Surrogate-model predictions

- Pm-3m Ti3AlC(111)/Pbcm CaNb2O4(010) interface: estimated r2SCAN+rVV10 (remark: this method failed a lab check: work of separation) W_sep 1.62 J/m2
- P4/mmm FeNi(001)/P63/mmc PtSb(10-10) interface: estimated r2SCAN+rVV10 W_sep 2.68 J/m2
- C2/m Nb6C5(021)/Cmcm tantalum monoboride (010) interface: estimated r2SCAN+rVV10 W_sep 4.16 J/m2
- P63/mmc Ta2GaC(0001) on Im-3m Cr(100): estimated r2SCAN+rVV10 W_sep 3.97 J/m2
- Pm-3m TmAu(110)/P3121 germanium dioxide (10-11) interface: estimated r2SCAN+rVV10 (remark: this method failed a lab check: work of separation) W_sep 3.02 J/m2
- Pm-3m HfRu(110) on C2 Ni5Ge3(100): estimated r2SCAN+rVV10 W_sep 4.03 J/m2
- Fm-3m Al(100) on P6/mmm ScB2(0001): estimated r2SCAN+rVV10 W_sep 3.86 J/m2
- I4/mcm Ir3Si(110)/Pmmn ruthenium diboride (110) interface: estimated r2SCAN+rVV10 W_sep 4.82 J/m2
- Pnma platinum silicide (101)/I4/mmm Mn2Au(001) interface: estimated r2SCAN+rVV10 W_sep 3.24 J/m2
- Fd-3m dititanium carbide (100)/F-43m indium arsenide (100) interface: estimated r2SCAN+rVV10 (remark: this method failed a lab check: work of separation) W_sep 2.78 J/m2
- P4/mmm TaRu(101)/I4/mmm Ba2ZnN2(001) interface: estimated r2SCAN+rVV10 (remark: this method failed a lab check: work of separation) W_sep 2.33 J/m2
- P63/mmc Nd(0001) on P63/mmc WSe2(0001): estimated r2SCAN+rVV10 (remark: this method failed a lab check: work of separation) W_sep 1.07 J/m2
- In(101) on AlN(11−20) (wurtzite structure): estimated r2SCAN+rVV10 (remark: this method failed its lab check) W_sep 1.1 J/m2
- F-43m boron nitride (110)/Fm-3m cesium fluoride (100) interface: estimated r2SCAN+rVV10 W_sep 0.36 J/m2
- I41/amd Sn(100) on Pm-3m YPd3(110): estimated r2SCAN+rVV10 W_sep 2.79 J/m2
- Fm-3m Co2MnSi(110)/P6/mmm magnesium diboride (10-10) interface: estimated r2SCAN+rVV10 W_sep 3.67 J/m2
- F-43m NiMnSb(111)/P63/mmc osmium(0001) interface: estimated r2SCAN+rVV10 W_sep 4.13 J/m2
- P63/mmc Ru(10-11) on P4/nmm LaOBr(001): estimated r2SCAN+rVV10 (remark: this method failed a lab check: work of separation) W_sep 0.57 J/m2
- I4/mmm NbPd3(112)/Pm-3m TbZn(110) interface: estimated r2SCAN+rVV10 W_sep 3.29 J/m2
- Cmcm SrSn(010)/P-3m1 Ag2BaS2(0001) interface: estimated r2SCAN+rVV10 (remark: this method failed a lab check: work of separation) W_sep 1.15 J/m2
- P63/mmc boron nitride (0001)/Fm-3m calcium selenide (100) interface: estimated r2SCAN+rVV10 W_sep 0.3 J/m2
- Ibam Ba2ZnAs2(010)/P4/ncc tristrontium silicate (101) interface: estimated r2SCAN+rVV10 W_sep 0.84 J/m2
- P41212 tellurium dioxide (100)/Pnma dicalcium germanide (001) interface: estimated r2SCAN+rVV10 W_sep 2.6 J/m2
- lithium(110)–WSi-terminated pentatungsten trisilicide (110) interface: estimated r2SCAN+rVV10 (remark: this method has passed no lab check, and failed one on pairs that react) W_sep 2.36 J/m2
- Pm-3m TiRu(100)/Pm-3m uranium trioxide (110) interface: estimated r2SCAN+rVV10 (remark: this method failed a lab check: work of separation) W_sep 3.28 J/m2
- P4/mmm MnPd(101) on P63/mmc Pr(0001): estimated r2SCAN+rVV10 W_sep 2.72 J/m2
- I4/mmm MoSi2(101) on F-43m CdS(100): estimated r2SCAN+rVV10 (remark: this method failed a lab check: work of separation) W_sep 1.91 J/m2
- P63/mmc hafnium(10-11)/I4/mcm copper dialuminide (211) interface: estimated r2SCAN+rVV10 W_sep 3.54 J/m2
- Fm-3m lanthanum(111)/P21/m zirconium tritelluride (001) interface: estimated r2SCAN+rVV10 W_sep 2.02 J/m2
- I4/mmm Sr3Ti2O7(001)/F-43m gallium phosphide (100) interface: estimated r2SCAN+rVV10 W_sep 1.24 J/m2
- Fd-3m LiGa(111)/P63/mmc carbon(0001) interface: estimated r2SCAN+rVV10 W_sep 0.47 J/m2
- P21/c molybdenum dioxide (10-1)/P63/mmc dihafnium sulfide (0001) interface: estimated r2SCAN+rVV10 W_sep 4.55 J/m2